crystal & space group & system & method & result \\
\hline
MnNi(CO$_3$)$_2$ & R$\bar{3}$, no. 148 & - & ML-r2SCAN+U & m$_h$* (∥ c) 8.6 m₀ \\
Nb(110) on GaPO4(01−12) (berlinite structure) & - & - & ML-r2SCAN+rVV10 & interface distance d$_{int}$ 1.36 Å \\
Ti2W2Mn & I4/mmm & - & ML-r2SCAN & C$_{13}$ 103 GPa \\
Ca$_3$MgIn$_2$ & P4/mmm, no. 123 & - & ML-r2SCAN & absorptive part of the interband relative permittivity at 1.25 eV 13.0 \\
Ta3Co2Hg2 & I4/mmm & - & ML-r2SCAN & reflectivity at 450 nm 53.8 % \\
La$_4$Ga$_3$Sn & Pmm2, no. 25 & - & ML-r2SCAN & electronic DOS g(E$_F$) 0.576 per eV per atom \\
Ti$_2$InN MAX phase & - & neutral V$_\text{In}$ defect & ML-r2SCAN & change in total cell magnetization due to one vacancy 0.003 Bohr magnetons \\
RbYBr$_4$ & C2/m, no. 12 & - & ML-r2SCAN+rVV10 & estimated E$_g$ (with SOC) 3.92 eV \\
Zn4AsP3S12 & R-3 & - & ML-r2SCAN+rVV10 & longitudinal sound velocity v$_L$ 4.34 km/s \\
Ba2NiCuSb2 & P-6m2 & - & ML-r2SCAN+rVV10 & product of electrical resistivity ρ and carrier mean free path λ 32.1 ×10⁻¹⁶ Ω m² \\
Ba$_2$LaAl$_2$As$_4$ & C2/m, no. 12 & - & ML-r2SCAN+rVV10 & reflectivity at 450 nm 36.6 % \\
Zr6NiGe2 & P-62m & - & ML-r2SCAN & C$_{44}$ 77.9 GPa \\
Yb$_4$Au$_7$Bi$_6$ & Im$\bar{3}$m, no. 229 & - & ML-r2SCAN & volume-specific absorption cross-section σ$_{abs}$/V of a small sphere in H₂O (400–700 nm) 13.8 μm²/μm³ \\
MnAuSe2 & Ibam & - & ML-r2SCAN+rVV10 & absorptive part of the interband relative permittivity at 2 eV 6.60 \\
Cs4Al2Se5 & P-1 & - & ML-r2SCAN+rVV10 & energy separation between the two highest valence bands 0.009 eV \\
MgSe$_2$O$_7$(01$\bar{1}$) & P$\bar{1}$, no. 2 & - & ML-r2SCAN & position of filled surface states above the valence band edge 0.61 eV \\